Estimated by a model fitted to DFT

When a film of HfSiO₄ (100) on Mg₃Nb₆O₁₁ (01-12) is calculated with ML-predicted r²SCAN+rVV10, the work of separation is 1.53 J/m².
When a film of VIr₃ (110) on HoHg (100) is calculated with ML-predicted r²SCAN+rVV10, the work of separation is 4.58 J/m².
We ran ML-predicted r²SCAN+rVV10 on a film of Zr₅Al₃C (0001) on Th₂N₂Te (101) (remark: this method failed a lab check: work of separation) and found that its work of separation is 1.88 J/m².
We ran ML-predicted r²SCAN+rVV10 on a film of LaPb₃ (111) on Pt₆Si₅ (001) and found that its work of separation is 2.44 J/m².
We ran ML-predicted r²SCAN+rVV10 on a film of GeSb₂Te₄ (0001) on Dy₂O₂Te (103) and found that its work of separation is 0.32 J/m².
We ran ML-predicted r²SCAN+rVV10 on a film of K (110) on BiOBr (001) (remark: this method failed a lab check: work of separation) and found that its work of separation is 0.64 J/m².
When a film of NdSe (100) on Ca₄Sb₂O (001) is calculated with ML-predicted r²SCAN+rVV10 (remark: this method failed a lab check: work of separation), the work of separation is 0.59 J/m².
We ran ML-predicted r²SCAN+rVV10 on Fd-3m MgCu2(111) on F-43m CdS(100) (remark: this method failed a lab check: work of separation) and found that its work of separation is 1.96 J/m².
When a film of LaZn (100) on HfO₂ (010) (Pbca) is calculated with ML-predicted r²SCAN+rVV10 (remark: this method failed a lab check: work of separation), the work of separation is 2.61 J/m².
When the K (110)/RuB₂ (210) interface is calculated with ML-predicted r²SCAN+rVV10 (remark: this method has passed no lab check, and failed one on pairs that react), the work of separation is 1.35 J/m².
When Pnma Ca3AsN(100) on F-43m GaP(110) is calculated with ML-predicted r²SCAN+rVV10, the work of separation is 0.71 J/m².
When a film of Pt₂Te₃ (0001) on SrBiO₃ (011) is calculated with ML-predicted r²SCAN+rVV10 (remark: this method failed a lab check: work of separation), the work of separation is 0.31 J/m².
When a film of CrO₂ (101) on AlInN₂ (110) [wurtzite (10-10)] is calculated with ML-predicted r²SCAN+rVV10 (remark: this method failed a lab check: work of separation), the work of separation is 1.79 J/m².
When Im-3m Fe(100) on Pm-3m VRh3(100) is calculated with ML-predicted r²SCAN+rVV10, the work of separation is 5.05 J/m².
When the Cr (110)/Y₂SiO₅ (−111) interface is calculated with ML-predicted r²SCAN+rVV10 (remark: this method failed a lab check: a work of adhesion's change between two substrates), the work of separation is 1.64 J/m².
When Pbcn V2C(010) on Pnma PdGe(101) is calculated with ML-predicted r²SCAN+rVV10, the work of separation is 3.27 J/m².
We ran ML-predicted r²SCAN+rVV10 on a film of MgGeN₂ (010) on SiGe (110) and found that its work of separation is 2.36 J/m².
We ran ML-predicted r²SCAN+rVV10 on Fm-3m Ir(110) on P-4m2 AlInAs2(100) [zincblende (110)] (remark: this method failed a lab check: work of separation) and found that its work of separation is 3.49 J/m².
We ran ML-predicted r²SCAN+rVV10 on a film of LaCu₂ (10-10) on ε-GaSe (0001) (remark: this method failed a lab check: work of separation) and found that its work of separation is 0.75 J/m².
When Cmcm NiB(111) on P63/mmc WS2(0001) is calculated with ML-predicted r²SCAN+rVV10 (remark: this method failed a lab check: work of separation), the work of separation is 0.36 J/m².
We ran ML-predicted r²SCAN+rVV10 on Pnma Co2Si(100) on P42/nmc ZrO2(001) (remark: this method failed a lab check: work of separation) and found that its work of separation is 2.07 J/m².
We ran ML-predicted r²SCAN+rVV10 on a film of ZnSnAs₂ (100) on CsF (100) and found that its work of separation is 0.5 J/m².
We ran ML-predicted r²SCAN+rVV10 on Fd-3m PrPt2(100) on Fm-3m ZrC(100) and found that its work of separation is 2.47 J/m².
When C2/c Pd5B2(100) on P63/mmc Ti(10-11) is calculated with ML-predicted r²SCAN+rVV10, the work of separation is 4.52 J/m².
When a film of Sr (10-10) on Ni₃Si (111) is calculated with ML-predicted r²SCAN+rVV10, the work of separation is 2.25 J/m².
When a film of PtAl (110) on SrAs (10-10) is calculated with ML-predicted r²SCAN+rVV10 (remark: this method failed a lab check: work of separation), the work of separation is 1.96 J/m².
We ran ML-predicted r²SCAN+rVV10 on a film of Pd₁₆S₇ (110) on LiO (11-20) (remark: this method failed a lab check: work of separation) and found that its work of separation is 1.34 J/m².
When a film of Cu (110) on Hf₂Ge (211) is calculated with ML-predicted r²SCAN+rVV10, the work of separation is 3.27 J/m².
When Cmcm NbB(001) on Pm-3m PbTiO3(110) is calculated with ML-predicted r²SCAN+rVV10 (remark: this method failed a lab check: work of separation), the work of separation is 2.46 J/m².
We ran ML-predicted r²SCAN+rVV10 on a film of Ca₃VN₃ (100) on MgPdF₆ (01-12) and found that its work of separation is 4.93 J/m².
When CuZn(110) on CaWO4(112) (scheelite structure) is calculated with ML-predicted r²SCAN+rVV10 (remark: this method failed a lab check: a work of adhesion's change between two substrates), the work of separation is 0.55 J/m².
When a film of SrAg₅ (10-10) on Zr₃Al₃C₅ (0001) is calculated with ML-predicted r²SCAN+rVV10, the work of separation is 2.03 J/m².